1L Bi2Se3 on a TaC(100) electrode; ML-r2SCAN+rVV10 with HSE06 band edges (remark: this method failed a lab check); electron barrier: -0.89 eV
1L MoSi2N4 on a Pt3Sn(111) electrode; ML-r2SCAN+rVV10 with HSE06 band edges (remark: this method failed a lab check); electron barrier: 0.95 eV
1L SnO on an Ir(111) electrode; ML-r2SCAN+rVV10 with HSE06 band edges (remark: this method failed a lab check); electron barrier: 1.73 eV
1L WSSe (S side down) on a NiTe2 electrode; ML-r2SCAN+rVV10 with HSE06 band edges (remark: this method failed a lab check); electron barrier: 0.64 eV
1L PtS2 on a Pd(111) electrode; ML-r2SCAN+rVV10 with HSE06 band edges (remark: this method failed a lab check); electron barrier: 1.26 eV
monolayer antimonene on PtTe; ML-r2SCAN+rVV10 with HSE06 band edges (remark: this method failed a lab check); electron barrier: 1.11 eV
1L BiOBr on a Cd(10-10) electrode; ML-r2SCAN+rVV10 with HSE06 band edges (remark: this method failed a lab check); electron barrier: -0.39 eV
1L PdSe2 on an AuAl2(111) electrode; ML-r2SCAN+rVV10 with HSE06 band edges (remark: this method failed a lab check); electron barrier: 0.93 eV
1L BiOBr on a Ti2CCl2 electrode; ML-r2SCAN+rVV10 with HSE06 band edges (remark: this method failed a lab check); electron barrier: -0.09 eV
1L PtSe2 on a NiTe2 electrode; ML-r2SCAN+rVV10 with HSE06 band edges (remark: this method failed a lab check); electron barrier: 0.68 eV
monolayer ZrS2 on NiAl(110); ML-r2SCAN+rVV10 with HSE06 band edges (remark: this method failed a lab check); electron barrier: 0.39 eV
monolayer phosphorene on Pd(110); ML-r2SCAN+rVV10 with HSE06 band edges (remark: this method failed a lab check); electron barrier: 0.59 eV
1L SnS on an In(101) electrode; ML-r2SCAN+rVV10 with HSE06 band edges (remark: this method failed a lab check); electron barrier: 0.76 eV
1L WS2 on a CoSi2(110) electrode; ML-r2SCAN+rVV10 with HSE06 band edges (remark: this method failed a lab check); electron barrier: 0.79 eV
monolayer Sb2Te3 on TaC(100); ML-r2SCAN+rVV10 with HSE06 band edges (remark: this method failed a lab check); electron barrier: -0.39 eV
1L Sb2Te3 on an Ag(100) electrode; ML-r2SCAN+rVV10 with HSE06 band edges (remark: this method failed a lab check); electron barrier: -0.30 eV
1L WSSe (Se side down) on a Zn(10-10) electrode; ML-r2SCAN+rVV10 with HSE06 band edges (remark: this method failed a lab check); electron barrier: 1.03 eV
1L ZrNCl on a Pt(110) electrode; ML-r2SCAN+rVV10 with HSE06 band edges (remark: this method failed a lab check); electron barrier: 0.20 eV
1L MoSSe (S side down) on a Nb(110) electrode; ML-r2SCAN+rVV10 with HSE06 band edges (remark: this method failed a lab check); electron barrier: 0.66 eV
1L GaTe on a NbS2 electrode; ML-r2SCAN+rVV10 with HSE06 band edges (remark: this method failed a lab check); electron barrier: 1.80 eV
1L PtS2 on a Ta(100) electrode; ML-r2SCAN+rVV10 with HSE06 band edges (remark: this method failed a lab check); electron barrier: 2.07 eV
1L InSe on a Mo(110) electrode; ML-r2SCAN+rVV10 with HSE06 band edges (remark: this method failed a lab check); electron barrier: 1.00 eV
monolayer GaS on Ru(10-11); ML-r2SCAN+rVV10 with HSE06 band edges (remark: this method failed a lab check); electron barrier: 0.87 eV
1L BiOBr on a Pd(100) electrode; ML-r2SCAN+rVV10 with HSE06 band edges (remark: this method failed a lab check); electron barrier: -0.23 eV